ML estimates for known or invented materials:

With ML-r2SCAN+rVV10 with HSE06 band edges, we obtain for PtP2 (100) [Pa-3] on a PbS (100) [Fm-3m] substrate a conduction-band edge of PtP2 above that of PbS of 0.94 eV.